# Predictions of a model fitted to DFT (not simulated directly)

With ML-r2SCAN with HSE06's shift, we obtain for a-SiZrON (29.5 at.% Si, 9.8 at.% Zr, 24.2 at.% O and 36.4 at.% N) (remark: a learned potential made the glass; this method failed a lab check) a predicted Tauc optical gap of 3.63 eV. Calculations on amorphous tin zinc germanium oxide (Zn/(Sn+Zn+Ge) = 0.3, Ge/(Sn+Zn+Ge) = 0.12) with ML-r2SCAN with HSE06's shift (remark: a learned potential made the glass; this method failed a lab check) yield a predicted Tauc optical gap of 2.32 eV. With ML-r2SCAN with HSE06's shift, we obtain for amorphous Co84Bi16 oxide (remark: a learned potential made the glass; this method failed a lab check) a predicted Tauc optical gap of 3.56 eV. Calculations on amorphous Sb30Ge15Se33Te22 with ML-r2SCAN with HSE06's shift (remark: a learned potential made the glass; this method failed a lab check) yield a predicted Tauc optical gap of 0.83 eV. With ML-r2SCAN with HSE06's shift, we obtain for amorphous silicon hafnium oxide (Si0.73Hf0.27O2) (remark: a learned potential made the glass; this method failed a lab check) a predicted Tauc optical gap of 6.31 eV. Calculations on a-SiWZrON (16.3 at.% Si, 8.8 at.% W, 7.5 at.% Zr, 53.9 at.% O and 13.5 at.% N) with ML-r2SCAN with HSE06's shift (remark: a learned potential made the glass; this method failed a lab check) yield a predicted Tauc optical gap of 3.77 eV. Calculations on a-InBMgON (34.8 at.% In, 9.5 at.% B, 3.3 at.% Mg, 17.3 at.% O and 35.1 at.% N) with ML-r2SCAN with HSE06's shift (remark: a learned potential made the glass; this method failed a lab check) yield a predicted Tauc optical gap of 1.80 eV. Calculations on amorphous Ge10P76Te14 with ML-r2SCAN with HSE06's shift (remark: a learned potential made the glass; this method failed a lab check) yield a predicted Tauc optical gap of 0.93 eV. Calculations on amorphous strontium bismuth oxide (Bi/(Sr+Bi) = 0.35) with ML-r2SCAN with HSE06's shift (remark: a learned potential made the glass; this method failed a lab check) yield a predicted Tauc optical gap of 3.16 eV. With ML-r2SCAN with HSE06's shift, we obtain for In–Zn–Ag amorphous alloy (59 at.% In, 37 at.% Zn and 4 at.% Ag) (remark: a learned potential made the glass; this method failed a lab check) a predicted Tauc optical gap of 1.14 eV. Calculations on amorphous La76Al13Si11 oxynitride with 50% N with ML-r2SCAN with HSE06's shift (remark: a learned potential made the glass; this method failed a lab check) yield a predicted Tauc optical gap of 3.00 eV. Calculations on amorphous silicon magnesium niobium oxide (Mg/(Si+Mg+Nb) = 0.12, Nb/(Si+Mg+Nb) = 0.06) with ML-r2SCAN with HSE06's shift (remark: a learned potential made the glass; this method failed a lab check) yield a predicted Tauc optical gap of 4.95 eV. Calculations on amorphous silicon germanium tungsten oxide (Ge/(Si+Ge+W) = 0.29, W/(Si+Ge+W) = 0.2) with ML-r2SCAN with HSE06's shift (remark: a learned potential made the glass; this method failed a lab check) yield a predicted Tauc optical gap of 4.75 eV. With ML-r2SCAN with HSE06's shift, we obtain for amorphous silicon niobium oxide (Nb/(Si+Nb) = 0.32) (remark: a learned potential made the glass; this method failed a lab check) a predicted Tauc optical gap of 4.81 eV. Calculations on a-B–Te–Se–S (27 at.% B, 46 at.% Te, 18 at.% Se and 9 at.% S) with ML-r2SCAN with HSE06's shift (remark: a learned potential made the glass; this method failed a lab check) yield a predicted Tauc optical gap of 1.08 eV. Calculations on amorphous La55Si34Zr11 oxide with ML-r2SCAN with HSE06's shift (remark: a learned potential made the glass; this method failed a lab check) yield a predicted Tauc optical gap of 5.71 eV. Calculations on amorphous lanthanum zirconium lead oxide (Zr/(La+Zr+Pb) = 0.32, Pb/(La+Zr+Pb) = 0.23) with ML-r2SCAN with HSE06's shift (remark: a learned potential made the glass; this method failed a lab check) yield a predicted Tauc optical gap of 3.42 eV. Calculations on amorphous zirconium tungsten oxide (W/(Zr+W) = 0.21) with ML-r2SCAN with HSE06's shift (remark: a learned potential made the glass; this method failed a lab check) yield a predicted Tauc optical gap of 4.22 eV. With ML-r2SCAN with HSE06's shift, we obtain for amorphous As12Ge12S76 (remark: a learned potential made the glass; this method failed a lab check) a predicted Tauc optical gap of 2.39 eV. With ML-r2SCAN with HSE06's shift, we obtain for amorphous Sb25Se69Te6 (remark: a learned potential made the glass; this method failed a lab check) a predicted Tauc optical gap of 1.08 eV. Calculations on amorphous Y54Si40Al6 oxide with ML-r2SCAN with HSE06's shift (remark: a learned potential made the glass; this method failed a lab check) yield a predicted Tauc optical gap of 6.13 eV. With ML-r2SCAN with HSE06's shift, we obtain for amorphous lanthanum lead tantalum zirconium oxide (Pb/(La+Pb+Ta+Zr) = 0.22, Ta/(La+Pb+Ta+Zr) = 0.07, Zr/(La+Pb+Ta+Zr) = 0.07) (remark: a learned potential made the glass; this method failed a lab check) a predicted Tauc optical gap of 3.37 eV. With ML-r2SCAN with HSE06's shift, we obtain for amorphous zirconium tungsten aluminum oxide (W/(Zr+W+Al) = 0.26, Al/(Zr+W+Al) = 0.05) (remark: a learned potential made the glass; this method failed a lab check) a predicted Tauc optical gap of 4.22 eV. Calculations on a-SiMgON (34.1 at.% Si, 9.1 at.% Mg, 15.9 at.% O and 40.9 at.% N) with ML-r2SCAN with HSE06's shift (remark: a learned potential made the glass; this method failed a lab check) yield a predicted Tauc optical gap of 4.82 eV.